Surrogate-model predictions

ML-predicted r²SCAN+rVV10 predicts that TbMg(111)/Ta2C(0001) has a work of separation of 2.85 J/m². ML-predicted r²SCAN+rVV10 predicts that rock-salt NbN(100)/AlSb(100) (remark: this method failed a lab check: work of separation) has a work of separation of 1.47 J/m². ML-predicted r²SCAN+rVV10 gives ScSi(010)/SmSF(001) (remark: this method failed a lab check: work of separation) a work of separation of 1.38 J/m². ML-predicted r²SCAN+rVV10 gives I-42d ZnCN2(110) on P63mc GaN(10-10) a work of separation of 1.02 J/m². ML-predicted r²SCAN+rVV10 predicts that LaSn3(110)/MgSb2O6(001) (remark: this method failed a lab check: work of separation) has a work of separation of 3.13 J/m². ML-predicted r²SCAN+rVV10 predicts that Cmcm Hf3AlN(001) on Im-3m Mo(111) has a work of separation of 3.79 J/m². ML-predicted r²SCAN+rVV10 gives TaNi2(001)/ZrCoBi(100) (remark: this method failed a lab check: work of separation) a work of separation of 3.25 J/m². ML-predicted r²SCAN+rVV10 predicts that the interface between Pt(001) and Ti-terminated CaTiO3(010) (remark: this method failed a lab check: a work of adhesion's change between two substrates) has a work of separation of 1.38 J/m². ML-predicted r²SCAN+rVV10 predicts that Pm-3m BaMoO3(110) on I4/mmm Bi2O2Se(103) (remark: this method failed a lab check: work of separation) has a work of separation of 1.44 J/m². ML-predicted r²SCAN+rVV10 predicts that LuMg(111)/B6As(0001) (remark: this method failed a lab check: work of separation) has a work of separation of 3.43 J/m². ML-predicted r²SCAN+rVV10 predicts that P63/mmc Cd(0001) on Fm-3m HoAs(100) has a work of separation of 0.91 J/m². ML-predicted r²SCAN+rVV10 predicts that Pt5Se4(001)/CdZnTe2(100) [zincblende (110)] (remark: this method failed a lab check: work of separation) has a work of separation of 0.79 J/m². ML-predicted r²SCAN+rVV10 gives HfMo2(100)/LaGa2(10-12) a work of separation of 2.99 J/m². ML-predicted r²SCAN+rVV10 gives TmIn3(100)/Ir2P(100) a work of separation of 4.05 J/m². ML-predicted r²SCAN+rVV10 predicts that Mo(110) on WO3(001) (monoclinic tungsten trioxide structure) (remark: this method failed a lab check: a work of adhesion's change between two substrates) has a work of separation of 1.96 J/m². ML-predicted r²SCAN+rVV10 gives WP2(010)/Y2C(10-14) a work of separation of 2.43 J/m².